Output of a DFT surrogate for possibly hypothetical materials (not simulated directly):

56.7SrO·28.9SiO2·7Ga2O3·7.5SnO2 glass was studied in ML-r2SCAN (remark: a learned potential made the glass), where its static relative permittivity ε_r equals 10.9.
83.3GeO2·6.1Ta2O5·5La2O3·5.6SiO2 glass was studied in ML-r2SCAN (remark: a learned potential made the glass), where its static relative permittivity ε_r equals 8.6.
La3FeInO7 in P63 was studied in ML-r2SCAN, where its effective mass of electrons equals 0.68 mₑ.
Ti3C2Cl2/WSSe monolayer (Se side down) was studied in ML-r2SCAN+rVV10 with HSE06 band edges (remark: this method failed a lab check), where its n-type Schottky barrier equals 1.35 eV.
Within ML-evGW0, LiYSiO4 in Pnma is found to have an estimated bandgap of 8.36 eV.
Within ML-HSE06, Hg4GaSbTe4 in P2_1 is found to have an estimated bandgap of 0.34 eV.
Within ML-r2SCAN+rVV10, the (106) surface of Cu2GaAlTe4 in I-4 (from the bulk band edges) is found to have an ionisation energy of 4.85 eV.
calcium tin arsenide (Ca5Sn2As6) in Pbam was studied in ML-r2SCAN+rVV10, where its m_h* equals 0.42 mₑ.
Within ML-HSE06, barium chromium sulfide (BaCr2S4) in Pmmn (remark: without LO-TO splitting) is found to have a maximum zone-center phonon frequency (no LO-TO splitting) of 379 1/cm.
Within an ML model of a dielectric-dependent hybrid + spin-orbit coupling, the β-Ga1.75In0.25O3–β-Ga0.75Al1.25O3 heterointerface grown on β-Al0.75In0.25GaO3(010) (remark: this method failed a lab check) is found to have a valence band offset E_v(first layer) − E_v(second layer) of 0.04 eV.
Within ML-r2SCAN, the (201) surface of La3Cu4Ni4 in P4/mmm is found to have a DFT-r2SCAN adsorption energy of atomic oxygen of -2.11 eV.
ScAl3 on diamond(001) was studied in ML-r2SCAN with HSE06 band edges (remark: this method failed a lab check), where its n-type Schottky barrier equals 4.06 eV.
Rb6Si2O7 in P21/c was studied in ML-r2SCAN, where its ε_inf equals 2.52.
Within ML-r2SCAN, the dilute limit of Cr doping in Nb in Im-3m is found to have a solution energy referenced to the solute's elemental chemical potential of 0.41 eV.
the CdS0.4375Se0.3125Te0.25–MgTe0.25Se0.75 heterointerface grown on InP(001) was studied in ML-HSE06 + spin-orbit coupling (remark: this method failed a lab check), where its conduction band offset E_c(second layer) − E_c(first layer) equals 1.18 eV.
Within ML-r2SCAN with HSE06's shift, amorphous Ge16Te42Se27S15 (remark: a learned potential made the glass; this method failed a lab check) is found to have an estimated Tauc gap of 0.94 eV.